Approximate values from a learned model for materials that may not exist (not first-principles results)

an ML model of the study of adsorption in HSE06+D4 (starting from r2SCAN's structures) predicts that the (110) facet of Mg-Pd compound MgPd [Pm-3m, no. 221] has an adsorption energy of nitrogen from HSE06 with the D4 dispersion correction of 0.9 eV. ML-r2SCAN+rVV10 with HSE06 band edges predicts that monolayer InSe on Cu(111) (remark: this method failed a lab check) has an n-type SBH of 0.2 eV. ML-r2SCAN gives the Al-In-Sn-Ir compound Al3In3Sn2Ir2 [P-1, no. 2] a Drude plasma energy ħΩ_p of 3.8 eV. an ML model of the study of adsorption in HSE06 (starting from r2SCAN's structures) predicts that the (210) facet of europium silver titanium oxide EuAgTiO4 [Pbcm, no. 57] has a HSE06 ΔE_ads(H) of -1.0 eV. ML-r2SCAN+rVV10 with HSE06 band edges gives a cubic TiIr3(100)/cubic CaS(100) stack (remark: this method failed a lab check) an n-type SBH of 0.7 eV. ML-r2SCAN gives the (111) facet of lithium gallium nitride Li3GaN2 [Ia-3, no. 206] a specific surface energy of 1.0 J/m^2. ML-r2SCAN predicts that the yttrium germanide Y7Ge [Fm-3m, no. 225] has a B0 of 45 GPa. ML-r2SCAN, quasi-harmonic to first order predicts that CsBaTa5Bi2O14 [I4mm, no. 107] has an average linear CTE at room temperature (r2SCAN) of 6 ppm/K. ML-r2SCAN predicts that the scandium magnesium boride Sc4MgB6 [Cmmm, no. 65] has an estimated band-gap energy of 0.0 eV. ML-r2SCAN predicts that a neutral Ca vacancy in Tb2HfCa3 [C2/c] (Ca-rich) has a defect formation enthalpy ΔHf of 1.3 eV. ML-r2SCAN+rVV10 gives cubic KBr(100)/tetragonal Cu2HgSiTe4(001) (remark: this method failed a lab check) a work of interfacial separation of 0.3 J/m^2. ML-r2SCAN+rVV10 gives Cs3RbYEr3S8 [P1, no. 1] (remark: without LO-TO splitting) a maximum zone-center phonon frequency (no LO-TO splitting) of 303 cm-1. ML-r2SCAN+rVV10 gives the palladium platinum telluride PdPt3Te8 [C2/m, no. 12] a Drude plasma energy ħΩ_p of 3.9 eV. ML-HSE06 gives amorphous SbSeS (atomic ratio Sb:Se:S = 34:13:53) (remark: a learned potential made the glass) an estimated energy gap excluding band tails of 1.8 eV. ML-HSE06+SOC gives Si0.75Ge0.15625Sn0.09375/Si0.4375Ge0.5625, coherently strained to (110)-oriented GaAs (remark: this method failed a lab check) a VBO (first layer − the second layer) of -0.1 eV. ML-HSE06 predicts that Ag3CrO4I [P-43m, no. 215] has an electronic part of the relative permittivity (εel) of 5.0.